# Neural-network predictions for materials that may not exist (not first-principles results)

With ML-r2SCAN+rVV10 and r2SCAN, we obtain for Ba9Ac2In3BS18 [C2/c] a polaronic electron mass of 1.41 m₀.
With ML-r2SCAN+U shifted to the HSE06 gap, we obtain for GdCr₃(PO₃)₄ [R32] a refractive index n (λ = 589 nm) of 1.82.